Crystal, Symmetry, Theory, Remark, Result
ZnBe3O4, I-42m, ML-DFT-r2SCAN, -, frequency of the highest longitudinal optical (LO) mode at the Γ point 953 1/cm
Sr2NiPdSb4, P4/nmm, ML-DFT-r2SCAN, -, imaginary part of the dielectric constant due to interband transitions at 3 eV 7.4
SrGe2Sb, Fmm2, ML-r²SCAN+rVV10, -, imaginary part of the dielectric constant due to interband transitions at 0.75 eV 29
PSb3Te6, R3m, ML-r²SCAN+rVV10 shifted to the HSE06 gap, -, maximum theoretical PV efficiency for a 0.5-micrometer-thick absorber (direct absorption only) 10 %
Dy2CdGeN4, I-4, ML-DFT-r2SCAN, 4f moments left out, magnetic moment 0.00 μ_B/atom
RuCoAl2, Pmc21, ML-DFT-r2SCAN, -, Debye temperature θD 568 K
MgBe2Te3, Cc, ML-DFT-r2SCAN, -, longitudinal d_max 1 pC/N
TiLaPt2, P4/mmm, ML-DFT-r2SCAN, -, ρ0λ along the best axis 11 ×10⁻¹⁶ Ω m²
ordered Mg0.2Zn0.8S, I-4, ML-r²SCAN+rVV10 shifted to the HSE06 gap, -, refractive index nc at 589 nm 2.3
InCuHf2Te4, I-42m, ML-r²SCAN+rVV10 and r²SCAN, -, longitudinal d_max 3 pC/N
orthorhombic Sr3As4(010) on cubic CoCr2O4(110), -, ML-r²SCAN+rVV10, -, shortest interfacial contact distance 2.3 Å
Nb2Al, Cmcm, ML-DFT-r2SCAN, -, ε1 at 633 nm -1